{"formula": "a-Al₀.₉₂Ta₀.₀₈O₁.₅₈", "xc": "an ML model of a learned potential", "dens. [g/cm^3]": 3.6}
{"formula": "a-Ga₀.₂Si₀.₂₂Te₀.₄₃Se₀.₁₅", "xc": "an ML model of a learned potential", "dens. [g/cm^3]": 4.4}
{"formula": "a-Ge₀.₃₃Si₀.₂As₀.₁₅Se₀.₂₅S₀.₀₇", "xc": "an ML model of a learned potential", "dens. [g/cm^3]": 4.1}
{"formula": "a-ScGaMgOxNy (Sc:Ga:Mg = 51:37:12, O:N = 80:20)", "xc": "an ML model of a learned potential", "dens. [g/cm^3]": 4.0}
{"formula": "a-Si₀.₀₈As₀.₂₇Te₀.₂Se₀.₄₅", "xc": "an ML model of a learned potential", "dens. [g/cm^3]": 4.3}
{"formula": "amorphous S83Ta12Mg5 oxynitride with 39% N", "xc": "an ML model of a learned potential", "dens. [g/cm^3]": 3.7}
{"formula": "amorphous Al43Sc33Si24 oxide", "xc": "an ML model of a learned potential", "dens. [g/cm^3]": 3.0}
{"formula": "amorphous Si8As21S13Se58", "xc": "an ML model of a learned potential", "dens. [g/cm^3]": 3.6}
{"formula": "a-Ga₀.₀₆Ge₀.₂₉As₀.₀₉Te₀.₁₈S₀.₃₈", "xc": "an ML model of a learned potential", "dens. [g/cm^3]": 4.0}
{"formula": "amorphous La52S30Ti18 oxide", "xc": "an ML model of a learned potential", "dens. [g/cm^3]": 4.9}
{"formula": "a-Si₀.₀₆As₀.₂₇Te₀.₆₂Se₀.₀₅", "xc": "an ML model of a learned potential", "dens. [g/cm^3]": 5.2}
{"formula": "a-Ge₀.₁₄Si₀.₂₃Te₀.₆₃", "xc": "an ML model of a learned potential", "dens. [g/cm^3]": 4.5}
{"formula": "amorphous Sb11Ge13As7Se69", "xc": "an ML model of a learned potential", "dens. [g/cm^3]": 4.4}
{"formula": "a-Al₀.₄₇Si₀.₃₉Ta₀.₁₄O₁.₈₃₅", "xc": "an ML model of a learned potential", "dens. [g/cm^3]": 3.3}
{"formula": "a-SiMgOxNy (Si:Mg = 80:20, O:N = 66:34)", "xc": "an ML model of a learned potential", "dens. [g/cm^3]": 2.7}
{"formula": "a-Ge₀.₀₇Se₀.₉₃", "xc": "an ML model of a learned potential", "dens. [g/cm^3]": 4.0}
{"formula": "a-SiAlOxNy (Si:Al = 63:37, O:N = 67:33)", "xc": "an ML model of a learned potential", "dens. [g/cm^3]": 2.7}
{"formula": "a-Ga₀.₀₆Ge₀.₂₁Se₀.₄₄S₀.₂₉", "xc": "an ML model of a learned potential", "dens. [g/cm^3]": 3.5}
{"formula": "a-GeYTaOxNy (Ge:Y:Ta = 57:28:15, O:N = 88:12)", "xc": "an ML model of a learned potential", "dens. [g/cm^3]": 4.9}
{"formula": "a-Ga₀.₂₈Ge₀.₁₁Si₀.₂₂Te₀.₃₄S₀.₀₅", "xc": "an ML model of a learned potential", "dens. [g/cm^3]": 4.6}
{"formula": "a-Ge₀.₀₆Si₀.₁₁As₀.₄₄Se₀.₁S₀.₂₉", "xc": "an ML model of a learned potential", "dens. [g/cm^3]": 3.3}
{"formula": "a-Si₀.₁₆As₀.₄₉Se₀.₁₃S₀.₂₂", "xc": "an ML model of a learned potential", "dens. [g/cm^3]": 3.3}
{"formula": "a-Ge₀.₃₃Sb₀.₂₁Te₀.₁₇Se₀.₂₉", "xc": "an ML model of a learned potential", "dens. [g/cm^3]": 5.2}
{"formula": "a-Si₀.₅₇Al₀.₂₉Ta₀.₁₄O₁.₉₂₅", "xc": "an ML model of a learned potential", "dens. [g/cm^3]": 3.0}